Machine-learning estimates, not calculations

Compound, Symmetry, Case, Method, Remark, Result
HfZrO4, "Pc, no. 7", "tellurium-for-oxygen substitution next to a carbon-for-zirconium substitution, ordered mixed crystal", estimated HSE06, -, binding energy (energy cost of separating the pair) for neutral defects 2.65 eV
monoclinic ZrO2, "P21/c, no. 14", vanadium interstitial defect next to a hydrogen interstitial defect, surrogate HSE06, -, binding energy (energy cost of separating the pair) for H_i^{•} + vanadium_i^{×} -> (H_i–vanadium_i)^{•} 0.61 eV
alpha-Al2O3, "R-3c, no. 167", tungsten-for-aluminum substitution next to a nitrogen-for-oxygen substitution, estimated HSE06, shallow levels aren't counted, (0/-1) charge transition level below the CBM 2.03 eV
wurtzite GaN, P63mc, interstitial Ga next to interstitial Ga, surrogate HSE06, shallow levels aren't counted, (+1/0) charge transition level above the VBM 2.83 eV
rutile SnO2, -, carbon interstitial defect next to a tungsten-for-tin substitution, ML-estimated HSE06, -, binding energy (energy cost of separating the pair) for W_Sn^{••} + C_i^{••••} -> (W_Sn–C_i)^{••••••} -2.67 eV
InGaZnO4, "P2/m, no. 10", "zinc vacancy next to a silicon-for-oxygen substitution, ordered mixed crystal", surrogate HSE06, -, binding energy (energy cost of separating the pair) for Si_O^{••••••} + V_Zn^{×} -> (Si_O–V_Zn)^{••••••} 4.99 eV
monoclinic HfO2, "P21/c, no. 14", "diffusion of interstitial scandium, q=+3", ML-predicted r2SCAN, -, migration barrier 2.48 eV
bixbyite In2O3, "Ia-3, no. 206", indium vacancy next to a gallium-for-indium substitution, estimated HSE06, -, binding energy (energy cost of separating the pair) for neutral defects 0.35 eV
Ge, Fd-3m, "P migration by the interstitial mechanism, diamond-cubic, charge -1", surrogate r2SCAN, -, migration barrier 0.66 eV
C, "Fd-3m, no. 227", potassium interstitial defect next to a hydrogen interstitial defect, surrogate HSE06, -, binding energy (energy cost of separating the pair) for neutral defects 3.41 eV
zinc blende BN, -, silicon-for-boron substitution next to a bromine-for-nitrogen substitution, estimated HSE06, -, binding energy (energy cost of separating the pair) for neutral defects 1.65 eV
alpha-quartz SiO2, -, silicon self-interstitial next to a lithium interstitial defect, surrogate HSE06, shallow levels aren't counted, (0/-1) charge transition level above the VBM 7.11 eV